PdAs2 on Si(111), with segregated Te by ML-r2SCAN with HSE06 band edges (remark: this method failed a lab check) => electron Schottky barrier 0.41 eV
Mg3ZnO4 [Cm], Pt on Zn's site by ML-DFT-HSE06 (remark: further charges may be stable) => charge-state transition level (+/0) referenced to the VBM 1.93 eV
Zr$_{2}$TaFeSe$_{2}$O$_{6}$ [P6$_{3}$/mmc] by ML-r2SCAN+U (remark: without LO-TO splitting) => highest phonon wavenumber at q = 0 (without LO–TO splitting) 791 1/cm
Im$\bar{3}$m W(100)/R$\bar{3}$m B$_{6}$P(10$\bar{1}$1) interface, coincidence cell 2 by ML-r2SCAN+rVV10 with HSE06 band edges (remark: this method failed a lab check) => electron Schottky barrier 1.32 eV
Ba$_{3}$Au$_{4}$Bi$_{4}$ [Immm] by ML-DFT-HSE06 => estimated band gap 0.00 eV
K8Tl3Zn2F15 [I4mm] by ML-DFT-HSE06 => estimated band gap 4.79 eV
Fm-3m CeO2(110) on F-43m AlP(100) by ML-r2SCAN+rVV10 (remark: this method failed a lab check) => work per unit area to separate the interface into two free surfaces 2.18 J/m2
RuNi$_{2}$InO$_{6}$(3$\bar{1}$$\bar{2}$1) [R3] by ML-DFT-r2SCAN => NH$_{3}$ adsorption energy (r2SCAN) -1.48 eV